Surrogate-model predictions

Formula	Symmetry	System	Functional	Result
germanium	-	P on Ge's site next to Zn on Ge's site	surrogate HSE06	binding energy, neutral complex from neutral partners 1.65 eV
hexagonal BN	-	Hf on B's site next to interstitial H	surrogate HSE06	stabilization energy of the pair in Hf_B(0) + H_i(-1) → Hf_B–H_i(-1) 1.31 eV
4H-SiC	P63mc	iron in place of one silicon atom paired with interstitial sodium	ML-predicted HSE06	binding energy (positive if they attract) (Fe_Si(-2) + Na_i(+1) → Fe_Si–Na_i(-1)) 1.58 eV
HfO2	Pca21	complex of potassium at a hafnium site and a Mg_Hf substitution	surrogate HSE06	fixed-charge binding energy (q = -3) 0.81 eV
zinc-blende AlAs	-	La_Al-Mo_Al complex	ML-HSE06	energy gain upon La_Al(0) + Mo_Al(+1) → La_Al–Mo_Al(+1) 0.16 eV
monoclinic ZrO2	-	nearest-neighbour pair of Sc on the Zr sublattice and the Mn_i defect	estimated HSE06	Fermi-level-dependent binding energy at the host's own trapped hole's level 0.71 eV
wurtzite ZnO	-	one H atom in an interstitial position as a nearest neighbour of Cd occupying one Zn site	estimated HSE06	binding energy in the neutral charge state 0.23 eV
zinc-blende CdTe	-	Ta on Cd's site next to interstitial H	ML-HSE06	binding energy for Ta_Cd(+1) + H_i(+1) → Ta_Cd–H_i(+2) -0.17 eV